Surrogate-model predictions

## low quartz (SiO2), Si vacancy paired with an extra, interstitial H atom
ML-predicted HSE06 results
binding energy (positive if they attract) (v_Si(0) + H_i(+1) → v_Si–H_i(+1)): 1.47 eV

## cubic BAs, first-neighbour pair formed by a single Cl atom replacing As and interstitial Na
surrogate HSE06 results
pair binding energy (Cl_As(+2) + Na_i(+1) → Cl_As–Na_i(+3)): -0.95 eV

## InGaZnO4 [P2/m], first-neighbour pair formed by interstitial Mn and a single F interstitial, an ordered alloy
ML-estimated HSE06 results
binding energy (positive if they attract) (F_i(0) + Mn_i(+3) → F_i–Mn_i(+3)): 1.25 eV

## rhombohedral LaAlO3, substitutional Sb on the Al site in the first coordination shell of H at an interstitial site
ML-HSE06 results
energy gain upon Sb_Al(+2) + H_i(+1) → Sb_Al–H_i(+3): -0.19 eV

## hafnon, HfSiO4, one Y atom in place of a host Hf atom and Cd on the Hf sublattice on neighbouring sites
ML-predicted HSE06 results
pair binding energy (Cd_Hf(-2) + Y_Hf(-1) → Cd_Hf–Y_Hf(-3)): -0.61 eV

## sapphire (Al2O3), Si on Al's site next to interstitial Cr
estimated HSE06 results
defect-pair binding energy for Si_Al(-2) + Cr_i(-1) → Si_Al–Cr_i(-3): 1.86 eV

## beta-Ga2O3 [C2/m], Y_Ga-Zn_Ga complex
estimated HSE06 results
complex binding energy for total charge +1: 0.1 eV

## monoclinic ZrO2, V_O-Ni_i complex
ML-estimated HSE06 results
reaction energy gain for v_O(+2) + Ni_i(+1) → v_O–Ni_i(+3): 0.08 eV

## monoclinic HfO2, Br substituting for O and one Mo atom in place of a host Hf atom on neighbouring sites
ML-HSE06 results
binding energy (positive if they attract) (Br_O(+1) + Mo_Hf(0) → Br_O–Mo_Hf(+1)): 0.36 eV

## cubic BN, substitutional lanthanum on the boron sublattice next to interstitial oxygen
ML-estimated HSE06 results
binding energy with pair and constituents neutral: 0.93 eV

## 3C-SiC, nearest-neighbour pair of C substituting for Si and substitutional Ge on the Si site
ML-predicted HSE06 results
E_B (neutral): 0.02 eV

## rutile TiO2, Li on Ti's site next to interstitial C
surrogate HSE06 results
neutral binding energy: 6.4 eV